## diamond-type C(111) covered by Pb(111)
ML-r2SCAN+rVV10 with HSE06 band edges results
electron injection barrier: 3.77 eV

## Y(0001) on NaCl(001) (rock salt structure)
ML-r2SCAN+rVV10 with HSE06 band edges results
electron injection barrier: 1.29 eV

## rutile-type GeO2(110) covered by CuAu(101)
ML-r2SCAN+rVV10 with HSE06 band edges results
electron injection barrier: 0.52 eV

## CoAl(110) on SiO2(101) (α-cristobalite structure)
ML-r2SCAN+rVV10 with HSE06 band edges results
electron injection barrier: 3.92 eV